Estimates, from a fitted model

For each compound: ML-estimated thermal conductivity [W/(m K)]; ML-estimated T_m [K]
Co4SiSb1.96P0.04 6.8 1329
Na4GePbC2N6 1.61 923
KCuSe4 0.94 725
Zr0.9Y0.1O1.926 2.93 2374
Er2Zr2O7 (Fd-3m) 1.88 2517
HoSc8Te2 3.89 1803
YTeNi 6.8 1650
CuLaAlS 17.2 1519